Estimated by a model fitted to DFT

When a complex of phosphorus replacing a nitrogen atom and tellurium on the nitrogen site in wurtzite GaN is calculated with surrogate HSE06, the binding energy (positive if they attract) (P_N(0) + Te_N(+2) → P_N–Te_N(+2)) is 0.4 eV.

We ran surrogate HSE06 on a nearest-neighbor pair of a Li_Ga substitution and cadmium in place of one gallium atom in beta-Ga2O3 in C2/m and found that its binding energy when E_F lies at the conduction band's bottom is -0.78 eV.